Estimates for ideal, clean interfaces

According to surrogate r2SCAN+rVV10, YMg(100) grown on NbRu(110) has a work of separation per unit area of 3.05 J/m2. According to surrogate r2SCAN+rVV10, bcc W(110) grown on ErMg(111) has a work of separation per unit area of 3.26 J/m2. According to surrogate r2SCAN+rVV10, the α-cristobalite-structured SiO2(101)/Al(001) interface (remark: this method failed a lab check: a work of adhesion's change between two substrates) has an interface separation energy of 0.2 J/m2. At the surrogate r2SCAN+rVV10 level, AuZn(100) grown on SnO2(100) (remark: this method failed a lab check: work of separation) shows a work of separation per unit area of 1.81 J/m2. According to surrogate r2SCAN+rVV10, the brookite-structured TiO2(110)/Ni(001) interface (remark: this method failed a lab check: a work of adhesion's change between two substrates) has an interface separation energy of 1.58 J/m2. According to surrogate r2SCAN+rVV10, Pm-3m YPd3(111) on I4/mmm Ba3In2O6(001) (remark: this method failed a lab check: work of separation) has a work of separation per unit area of 1.41 J/m2. According to surrogate r2SCAN+rVV10, NdBO3(011) grown on Zr2N2S(0001) has a work of separation per unit area of 1.03 J/m2. According to surrogate r2SCAN+rVV10, CuAu3(100) grown on MoB2(10-14) has a work of separation per unit area of 2.95 J/m2.